# Properties predicted by machine learning for materials that may not exist

[an ML model of the study of adsorption in HSE06+D4 (starting from r²SCAN's structures)] Sc₂CrGa₂Si₃ (C2/m), (112̄) surface: hydrogen adsorption energy E_ads at the HSE06-D4 level = -0.60 eV
[ML-r²SCAN with HSE06's shift] silicon tin lanthanum indium oxide glass (Sn/(Si+Sn+La+In) = 0.34, La/(Si+Sn+La+In) = 0.21, In/(Si+Sn+La+In) = 0.06) (remark: a learned potential made the glass; this method failed a lab check): estimated band gap energy by the Tauc method = 4.17 eV
[ML-HSE06] BaSr2MgSi2O8 (P-3m1), N on O's site (remark: further charges may be stable): charge-state transition level (0/1-) referenced to the VBM = 2.43 eV
[ML-r²SCAN] Fe–Co–B–P glass (48 at.% Fe, 16 at.% Co, 5 at.% B and 31 at.% P) (remark: a learned potential made the glass): mass per unit volume = 6.80 g/cm^3
[ML-r²SCAN+rVV10] thallium(III) sulfide (C2/c), (010) surface, from the bulk band edges: VBM depth below vacuum = 4.70 eV
[ML-r²SCAN] TmMg₇Pd₈Sn₈ (F4̄3m), (100) surface: γ_surf = 1.10 J m-2
[ML-r²SCAN] HgAl₄As₄S (R3m): static εr = 11.6
[ML-r²SCAN+rVV10] amorphous C51La34Al15 oxide (remark: a learned potential made the glass): energy of formation = -2.99 eV per atom